Neural-network predictions for known or invented materials.

Formula  Symmetry  Case  Functional  Remark  Trap level E$_{t}$ − E$_{v}$ (1+/0) [eV]
ordered Zn$_{0.75}$Mg$_{0.25}$S  I$\bar{4}$2m, #121  Zn self-interstitial  ML-r2SCAN with HSE06 band edges  further charges may be stable  2.7
wurtz-stannite Cu$_{2}$HgSiS$_{4}$  -  Hg-site Li  ML-HSE06  further charges may be stable  0.0
ordered Mg$_{0.5}$Cd$_{0.5}$Se  P3m1, #156  Mg-site Al  ML-r2SCAN+rVV10 with HSE06 band edges  further charges may be stable  2.3
Mg2SnGeP4  I-4  Nb on Sn's site  ML-DD-RSH-CAM  further charges may be stable  0.8